Machine-learning estimates, not calculations

estimated HSE06 predicts that the nearest-neighbour configuration of B on the In sublattice and a single H interstitial in bixbyite In2O3 has an association energy for B_In(0) + H_i(+1) → B_In–H_i(+1) of 0.89 eV.
ML-HSE06 predicts that the B_Zn-V_Se complex in zinc-blende ZnSe has a E_B (neutral) of 0.39 eV.
estimated HSE06 gives Mg on Al's site next to interstitial N in wurtzite AlN a complex binding energy, Mg_Al(-1) + N_i(-1) → Mg_Al–N_i(-2) of -0.37 eV.
surrogate HSE06 predicts that a nearest-neighbor pair of Zn on the C site and B substituting for C in 4H-SiC (P63mc) has a pair binding energy for a Fermi level at mid-gap of 0.32 eV.
ML-HSE06 predicts that interstitial C with the Sb-on-Zn substitution as its nearest neighbour in wurtzite ZnO has a neutral binding energy of 0.73 eV.
surrogate HSE06 predicts that a single Si atom replacing Ga immediately neighbouring a vacant Ga site in wurtzite GaN (P63mc) has a complex binding energy for total charge -2 of 1.57 eV.
estimated HSE06 gives Cd on Hf's site next to interstitial Cu in baddeleyite-type HfO2 a binding energy (positive if they attract) (Fermi level at the conduction band's bottom) of 0.17 eV.
surrogate HSE06 gives the In-on-Si substitution directly beside Nb substituting for Si in diamond cubic Si (Fd-3m) a binding energy of the pair in charge state 0 of 0.84 eV.
surrogate HSE06 predicts that F on Ge's site next to Sn on Si's site in zinc-blende SiGe (an ordered alloy) has an energy lowering upon pairing, F_Ge(0) + Sn_Si(0) → F_Ge–Sn_Si(0) of 1.09 eV.
ML-HSE06 predicts that the Si monovacancy and an interstitial Cu atom side by side in alpha-quartz SiO2 (P3221) has an association energy for v_Si(-2) + Cu_i(+1) → v_Si–Cu_i(-1) of 5.23 eV.
surrogate HSE06 gives Ga substituting for Al adjacent to As substituting for O in theta-Al2O3 (C2/m) a pair binding energy for a Fermi level at mid-gap of 0.34 eV.
ML-HSE06 gives the Zn_Ge-Na_i pair in germanium a complex binding energy with E_F at the valence band's top of 0.71 eV.
surrogate HSE06 gives Ga on Zr's site next to In on Zr's site in monoclinic ZrO2 a binding energy of the 0 complex of 1.36 eV.
ML-estimated HSE06 predicts that the As_Ga-In_Ga complex in β-Ga2O3 has a binding energy at E_F = the conduction band's bottom of 0.05 eV.
estimated HSE06 gives interstitial H next to interstitial Mn in diamond an energy lowering upon pairing, H_i(0) + Mn_i(+1) → H_i–Mn_i(+1) of 2.88 eV.
ML-HSE06 predicts that a complex of Ge in place of one Cd atom and substitutional O on the Te sublattice in zinc-blende CdTe has a binding energy (positive if they attract) (Ge_Cd(0) + O_Te(0) → Ge_Cd–O_Te(0)) of 0.5 eV.
ML-estimated HSE06 predicts that P at a site normally held by O paired with Zr occupying one Ge site at nearest-neighbour distance in rutile GeO2 has an energy gain upon P_O(+3) + Zr_Ge(0) → P_O–Zr_Ge(+3) of 0.35 eV.
ML-predicted HSE06 predicts that a Co_i interstitial beside substitutional Sb on the Sn sublattice in cassiterite (SnO2) has an energy gain upon Sb_Sn(+1) + Co_i(+3) → Sb_Sn–Co_i(+4) of -1.18 eV.